Estimates for ideal, clean interfaces

Task: estimate the ML-estimated r2SCAN+rVV10 result for a Nb₃Sn (110)/Ca (100) junction.
Answer: work of separation per unit area 1.99 J/m2

Q: What does ML-estimated r2SCAN+rVV10 give for a Nb₅Ge₃ (101)/LaZn (110) junction?
A: The work of separation per unit area is 2.83 J/m2.

Q: What does ML-estimated r2SCAN+rVV10 give for a NbIr (100)/Cu₃Al (021) junction?
A: The work of separation per unit area is 4.07 J/m2.

Task: estimate the ML-estimated r2SCAN+rVV10 result for P63/mmc V2GaC(0001) on P63mc BeO(10-10) (remark: this method failed a lab check: work of separation).
Answer: work of separation per unit area 1.49 J/m2